Rough figures, taken from calculations and perturbed at random

Formula; Space group; Case; Functional; Remark; Result
2H-AlN; -; B_Al-C_N pair; approximate HSE06; -; +2/0 ionization level above the VBM 1.29 eV
c-In2O3; -; single W atom replacing In directly beside substitutional Ge on the In site; approximate HSE06; -; transition level above valence band (+4/+2) 2.67 eV
4H-SiC; -; O_C-S_C pair; approximate HSE06; O_C–S_C(+4) may not be converged; E(+4/+2) − E_VBM 0.85 eV
zinc-blende InP; F-43m; P vacancy; approximate HSE06; -; +1/-1 charge-state transition energy above the VBM 1.21 eV
Si2N2O; Cmc21; Al on Si's site next to B on Si's site; approximate HSE06; -; ε(-1/-2) − E_V 1.82 eV
InGaZnO4; P2/m; tin atom occupying a gallium site next to an oxygen interstitial, an ordered alloy; approximate HSE06; Sn_Ga–O_i(+1) is lower with its parts further apart; thermodynamic +1/-1 level above the valence band 2.3 eV
monoclinic HfO2; -; Y substituting for Hf beside a S atom occupying an O site; approximate HSE06; a level of S_O–Y_Hf may be missing; transition level above valence band (+1/-1) 2.33 eV
bixbyite Y2O3; -; Ge on Y's site; approximate HSE06; -; (+1/-1) level measured from the valence band maximum 3.47 eV
β-Si3N4; P63/m; nearest-neighbour configuration of substitutional B on the Si site and the C_Si substitutional defect; approximate HSE06; -; ε(0/-1) referenced to the valence band edge 1.38 eV
fluorite CaF2; -; O_F substitutional defect next to one Na atom in place of a host Ca atom; approximate HSE06; "the host may rearrange around Na_Ca–O_F(+1); the host may rearrange around Na_Ca–O_F(0)"; +1/0 thermodynamic level (from VBM) 1.5 eV
hexagonal BN; -; beryllium on the boron site beside boron at a nitrogen site; approximate HSE06; -; 0/-1 ionization level above the VBM 2.81 eV
rhombohedral perovskite LaAlO3; -; complex of Hf occupying one Al site and Mg at a site normally held by Al at nearest-neighbour separation; approximate HSE06; -; thermodynamic +1/0 level above the valence band 0.73 eV
monoclinic Ga2O3; -; Mg_Ga-H_i complex; approximate HSE06; -; E(+1/0) − E_VBM 0.55 eV
zinc-blende BAs; -; B vacancy paired with a single As vacancy at nearest-neighbour distance; approximate HSE06; "v_As–v_B(-2) can rearrange into a lower defect; v_As–v_B can rearrange into a lower defect"; transition level above valence band (-2/-3) 1.21 eV
corundum (Al2O3); -; one C atom in place of a host O atom and substitutional Ti on the Al site side by side; approximate HSE06; C_O–Ti_Al(+4) may not be converged; +4/+3 charge-state transition energy above the VBM 1.4 eV
monoclinic ZrO2; -; Ge on the Zr sublattice and Sr occupying one Zr site on neighbouring sites; approximate HSE06; "the host may rearrange around Ge_Zr–Sr_Zr(+1); a lower state of Ge_Zr–Sr_Zr(+1) may be missing; the host may rearrange around Ge_Zr–Sr_Zr(0)"; thermodynamic charge transition level (+1/0) from the valence band 0.15 eV
alpha-GaN; -; complex of As at a N site and interstitial N; approximate HSE06; As_N–N_i(+3) has rearranged away from the named sites; transition level above valence band (+3/+1) 1.68 eV
silicon; -; nearest-neighbor pair of the silicon vacancy and gallium substituting for silicon; approximate HSE06; at or just beyond a band edge in HSE06; -1/-2 ionization level above the VBM 1.44 eV
Cu2O; Pn-3m; Zn on Cu's site; approximate HSE06; -; transition level above valence band (0/-1) 1.88 eV
alpha-quartz SiO2; -; C_Si-P_Si complex; approximate HSE06; the host may rearrange around C_Si–P_Si(-1); transition level above valence band (+1/-1) 5.12 eV
HfZrO4; Pc; Sc_Hf-W_Hf complex, an ordered alloy; approximate HSE06; -; -1/-2 ionization level above the VBM 4.6 eV
zinc-blende GaP; -; one Cd atom in place of a host Ga atom with Cd on the Ga sublattice as its nearest neighbour; approximate HSE06; -; transition level above valence band (-1/-2) 1.11 eV
anatase (TiO2); -; Y_Ti substitutional defect with H at an interstitial site as its nearest neighbour; approximate HSE06; -; transition level above valence band (+1/0) 0.89 eV
diamond-cubic Ge; Fd-3m; Al on Ge's site next to N on Ge's site; approximate HSE06; -; location of ε(0/-2) above the valence band edge 1.1 eV
wurtzite ZnO; P63mc; extra, interstitial H atom beside a Zn vacancy; approximate HSE06; -; transition level above valence band (0/-1) 0.46 eV
hexagonal La2O3; -; vacancy left by a missing La atom and Hf at a site normally held by La side by side; approximate HSE06; -; -2/-3 level, VBM-referenced 5.29 eV
rutile GeO2; -; Sb atom occupying a Ge site next to a Ge vacancy; approximate HSE06; the host may rearrange around Sb_Ge–v_Ge(0); 0/-2 ionization level above the VBM 1.42 eV
diamond (C); -; O_C-V_C complex; approximate HSE06; -; ε(+1/0) referenced to the valence band edge 1.87 eV
hafnon (HfSiO4); -; complex of Al on the Si site and Y substituting for Hf; approximate HSE06; -; -1/-2 ionization level above the VBM 1.07 eV
2H-MoS2; -; P_S-P_S pair; approximate HSE06; "P_S–P_S(-1) has its parts in two layers; P_S–P_S(-2) has its parts in two layers"; -1/-2 level, VBM-referenced -0.16 eV
SiGe, ordered as zinc blende (the real alloy is random); -; Sb on Si's site next to a vacancy of Si; approximate HSE06; "Sb_Si–v_Si(+1) can rearrange into a lower defect; Sb_Si–v_Si(0) can rearrange into a lower defect; Sb_Si–v_Si can rearrange into a lower defect"; ε(+1/0) above the valence band maximum 0.58 eV
zinc-blende CdTe; -; single H interstitial in the first coordination shell of substitutional Ga on the Cd site; approximate HSE06; -; energy of the +2/0 transition above the valence band top 0.09 eV